{"compound": "TiAl(101) on WSi2(110) (molybdenum disilicide structure)", "method": "ML-r²SCAN+rVV10", "remark": "this method failed a lab check", "work of separation [J/m²]": 3.94}
{"compound": "Sr7LaAu2", "space_group": "C2, monoclinic", "method": "ML-r2SCAN meta-GGA", "formation energy [eV/atom]": -0.30}
{"compound": "Nb4O5N3", "space_group": "Cm, monoclinic", "method": "ML-r2SCAN meta-GGA", "predicted band gap [eV]": 0.00}
{"compound": "Li2NaF3", "space_group": "P-3m1", "method": "ML-r²SCAN+rVV10", "predicted band gap [eV]": 7.71}
{"compound": "C26H29HgNO3", "space_group": "P1, triclinic", "method": "ML-r²SCAN+rVV10", "hole mass [m_e]": 9.4}
{"compound": "amorphous Ni83Ti17 oxide", "method": "ML-r²SCAN+rVV10", "remark": "a learned potential made the glass", "Young's modulus [GPa]": 111}
{"compound": "La3Lu3Sc2O12", "space_group": "Cc, monoclinic", "system": "vacant Lu site (Va_Lu)", "method": "ML-r²SCAN with HSE06 band edges", "remark": "further charges may be stable", "transition level above valence band (+1/0) [eV]": 1.01}
{"compound": "Li6MnS4(101) slab", "space_group": "P42/nmc, tetragonal", "method": "ML-r²SCAN+D4", "ionization energy [eV]": 4.29}